Machine-learning estimates, not calculations

Compound  Method  Remark  Ideal work of separation [J m⁻²]
BP (110) covered by LaMg (100)  surrogate r2SCAN+rVV10  this method failed a lab check: work of separation  2.33